# Machine-learning estimates for known or invented materials (not calculations)

ML-r2SCAN meta-GGA predicts that BaScZn₄ in #71 has a reflectance at 633 nm of 57.0 %. ML-r2SCAN meta-GGA gives Au₃Ca in #194 a reflectance at 550 nm of 67.5 %. ML-r2SCAN meta-GGA gives MnZn4Cu2O in I4/mmm an imaginary dielectric function ε_2 (interband only) at 1.25 eV of 27.1. ML-r2SCAN shifted to the HSE06 gap gives Gd₉Y₃Al₄O₂₄ in #2 a lowest photon energy with direct absorption coefficient α_dir ≥ 10 μm⁻¹ of 6.54 eV. ML-r2SCAN meta-GGA gives Pd₆BSb in #200 a density of states at the Fermi level of 0.341 per eV per atom. ML-r2SCAN meta-GGA gives YPtAs in I41md an unscreened plasma energy (minimum over polarisation directions) of 3.27 eV. ML-r2SCAN meta-GGA gives Fe₈Co₆Pd₅Ru₁₂Rh₉ in #139 a reflectance at 633 nm of 70.3 %. ML-r2SCAN meta-GGA predicts that Nb₃Ir₅ in #139 has a spin polarization of the current of 6 %.